Estimates for ideal, clean interfaces

## Cu<sub>3</sub>Au(111) in contact with WSi-ended W5Si3-structured pentatungsten trisilicide (110)
estimated r2SCAN+rVV10 results
remark: this method has passed no lab check, and failed one on pairs that react
work of separation: 3.7 J m-2

## Nb<sub>3</sub>Te(111) [Pm-3n]/InSbS<sub>3</sub>(001) [Pnma] interface
estimated r2SCAN+rVV10 results
remark: this method failed a lab check: work of separation
work of separation: 2.7 J m-2